# A fitted model's guesses (not simulated directly)

We ran ML-r²SCAN on Y2P3 (R-3m) and found that its imaginary dielectric function ε_2 (interband only) at 1.25 eV is 16.2.
We ran ML-r²SCAN on ScMnPd4 (F-43m) and found that its imaginary dielectric function ε_2 (interband only) at 0.75 eV is 55.
When NiMoO4 (P-1) (calculated at 300 K) is calculated with ML-r²SCAN+U+rVV10, the constant-volume heat capacity is 2.64 MJ/(m³ K).
We ran ML-r²SCAN on Pd3Ag2Zn4 (C2/m) and found that its density of states at the Fermi energy including spin-orbit interaction is 0.272 per eV per atom.
When SrSn(SO4)3 (R3c) is calculated with ML-r²SCAN+SOC, the magnitude of the valence-band spin splitting is 0.00 meV.
We ran ML-r²SCAN+rVV10 and r²SCAN on Pb3O2(SeO3) (Cmc21) and found that its strongest infrared line wavenumber is 549 cm-1.
We ran ML-HSE06 on an Ag_Hg center in Cu2HgGeSeS3 (Cm) (remark: further charges may be stable) and found that its E_c − ε(-1/0) is 0.90 eV.
When BiTiO3Cl (C2/m) (calculated at 300 K) is calculated with ML-r²SCAN, the κ-weighted median phonon speed is 2.16 km s⁻¹.